Rough figures, taken from calculations and perturbed at random

Formula, Space group, Case, Functional, Remark, Result
β-Ga2O3, -, C_O-Li_Ga pair, approximate HSE06, C_O–Li_Ga(+4) has rearranged away from the named sites, binding energy (positive if they attract) (C_O(+4) + Li_Ga(0) → C_O–Li_Ga(+4)) 7.34 eV
"SiGe, ordered as zinc blende (the real alloy is random)", -, nearest-neighbour pair of substitutional P on the Ge site and Sn at a site normally held by Ge, approximate HSE06, P_Ge–Sn_Ge(+1) can rearrange into a lower defect; Sn_Ge(0) can rearrange into a lower defect, binding energy when E_F lies at mid-gap 0.12 eV
monoclinic HfO2, -, Sc substituting for Hf paired with Sn at a Hf site, approximate HSE06, -, binding energy for Sc_Hf(-1) + Sn_Hf(-2) → Sc_Hf–Sn_Hf(-3) -0.18 eV
α-Al2O3, R-3c, La on Al's site next to a vacancy of Al, approximate HSE06, La_Al–v_Al(0) can rearrange into a lower defect; the host may rearrange around La_Al–v_Al(0); La_Al–v_Al can rearrange into a lower defect; v_Al can rearrange into a lower defect, binding energy (positive if they attract) (La_Al(0) + v_Al(0) → La_Al–v_Al(0)) 2.12 eV
hexagonal La2O3, -, vacant oxygen site next to a V_O vacancy, approximate HSE06, -, binding energy (positive if they attract) (v_O(-2) + v_O(-2) → v_O–v_O(-4)) 0.3 eV
bulk 2H-WS2, -, Cl on the S site next to a H atom at an interstitial site, approximate HSE06, -, binding energy (positive if they attract) (Cl_S(+1) + H_i(+1) → Cl_S–H_i(+2)) -0.65 eV
diamond-cubic Ge, -, In on Ge's site next to a vacancy of Ge, approximate HSE06, -, binding energy (positive if they attract) (Fermi level at mid-gap) 1.29 eV
wurtzite ZnO, -, fluorine on the oxygen site next to a Li_Zn substitution, approximate HSE06, a level of Li_Zn(0) may be missing; Li_Zn probably holds its hole too weakly here, binding energy (Fermi level at the valence band's top) 1.04 eV
C, Fd-3m, O substituting for C next to a S atom occupying a C site, approximate HSE06, O_C–S_C(0) has rearranged away from the named sites, binding energy (positive if they attract) (between neutral defects) 5.97 eV
2H-WSe2, -, Ta substituting for W directly beside the N-on-Se substitution, approximate HSE06, -, binding energy of the -2 complex -0.35 eV
diamond cubic Si, -, nearest-neighbor pair of selenium replacing a silicon atom and an As_Si substitution, approximate HSE06, -, binding energy for As_Si(+1) + Se_Si(0) + e⁻ → As_Si–Se_Si(0) 0.47 eV
4H-SiC, -, N on C's site next to interstitial O, approximate HSE06, -, binding energy with the Fermi level at the conduction band's bottom 2.08 eV
rhombohedral LaAlO3, -, La monovacancy as a nearest neighbour of the Hf_Al substitutional defect, approximate HSE06, -, Fermi-level-dependent binding energy at the conduction band's bottom 0.38 eV
bixbyite Y2O3, -, Hf_Y-V_O pair, approximate HSE06, -, binding energy of the complex formed via Hf_Y(+1) + v_O(0) → Hf_Y–v_O(+1) 0.41 eV
wurtzite AlN, -, first-neighbour pair formed by one C atom in place of a host N atom and one C atom in place of a host N atom, approximate HSE06, -, binding energy (positive if they attract) (C_N(+1) + C_N(+1) → C_N–C_N(+2)) 2.04 eV
cuprite Cu2O, -, Cl_O-Cl_O pair, approximate HSE06, -, binding energy (positive if they attract) (between neutral defects) 1.63 eV
hexagonal GaN, -, C on N's site next to Li on Ga's site, approximate HSE06, C_N–Li_Ga can rearrange into a lower defect, binding energy (positive if they attract) (C_N(-1) + Li_Ga(-1) → C_N–Li_Ga(-2)) 0.06 eV
"hafnon, HfSiO4", -, complex of the V_Hf defect and Ti substituting for Hf at nearest-neighbour separation, approximate HSE06, -, energy released by the reaction Ti_Hf(0) + v_Hf(-2) → Ti_Hf–v_Hf(-2) 0.71 eV
zinc-blende GaAs, -, Ga on As's site next to Se on As's site, approximate HSE06, -, complex binding energy for total charge +1 0.34 eV
monoclinic ZrO2, -, nearest-neighbor pair of N substituting for O and C in place of one O atom, approximate HSE06, a level of C_O–N_O may be missing, binding energy of the pair in charge state -3 -0.33 eV
α-quartz SiO2, -, F on O's site next to interstitial H, approximate HSE06, -, equilibrium binding energy at the conduction band's bottom -0.04 eV
rutile GeO2, -, 1NN complex of an empty O lattice site with a vacancy left by a missing Ge atom, approximate HSE06, v_Ge–v_O can rearrange into a lower defect; v_Ge(-4) may not be converged; v_Ge can rearrange into a lower defect, binding energy (Fermi level at the conduction band's bottom) 2.48 eV
sinoite (Si2N2O), -, Al_Si-P_Si pair, approximate HSE06, some electrons of P_Si(-3) may be the host's own, binding energy with the Fermi level at the conduction band's bottom -1.27 eV
beta-Si3N4, -, Ge_Si substitution paired with a H_i interstitial, approximate HSE06, -, defect-pair binding energy for Ge_Si(0) + H_i(+1) → Ge_Si–H_i(+1) 0.16 eV